This document contains no calculations or measurements, only machine-learned estimates of what each named method would give. Some random noise has been added.

System: an extra Fe atom between lattice sites immediately neighbouring an interstitial W atom in Y2O3 (Ia-3); functional: ML-estimated HSE06; neutral binding energy (referenced to the two isolated neutral defects, positive if pairing is favoured): about 2.2 eV.
Evaluating the complex binding energy (sum of the two neutral formation energies minus that of the neutral pair) for an extra Pd atom between lattice sites and Co at an interstitial site on neighbouring sites in cuprite Cu2O with ML-estimated HSE06 gives about 2.1 eV.
If you need the pairwise binding energy for a single P atom replacing O in the first coordination shell of a single O interstitial in θ-Al2O3 (remark: all defects neutral), ML-estimated HSE06 gives 2.63 eV.
For a complex of the V_O defect and the vanadium-on-N substitution at nearest-neighbour separation in orthorhombic Si2N2O (remark: all defects neutral), we find the ML-estimated HSE06 defect-defect binding energy to be 0.5 eV.
For an extra N atom between lattice sites and one Sb atom in place of a host O atom side by side in orthorhombic Si2N2O (remark: all defects neutral), ML-estimated HSE06 gives the defect-defect binding energy as 3.5 eV.
If ML-estimated HSE06 is used for In substituting for Ga next to the Re_Ga substitutional defect in zinc-blende GaP, the resulting complex binding energy (sum of the two neutral formation energies minus that of the neutral pair) is 0.5 eV.
For the pair dissociation energy (energy needed to split the neutral pair into isolated neutral defects) for a defect pair in GaSb (F-43m) with substitutional Ni on the Ga site next to the As-on-Sb substitution, the ML-estimated HSE06 value is 0.1 eV.
With ML-estimated HSE06, the binding energy (separated minus paired, all defects neutral) for one La atom in place of a host Mo atom paired with a vacancy left by a missing S atom at nearest-neighbour distance in monolayer MoS2 is 2.7 eV.
For the Ga_Al substitutional defect and an interstitial Cu atom on neighbouring sites in α-Al2O3, the ML-estimated HSE06 pair binding energy (neutral charge states, negative if unbound) is 1.15 eV.
The entry for substitutional Y on the Ti site directly beside C on the Ti sublattice in TiO2 (P42/mnm) records the ML-estimated HSE06 neutral binding energy (referenced to the two isolated neutral defects, positive if pairing is favoured) as 0.9 eV.
In this work, the pair dissociation energy (energy needed to split the neutral pair into isolated neutral defects) for the Na_i defect with Te substituting for O as its nearest neighbour in BeO at the ML-estimated HSE06 level is -0.4 eV.
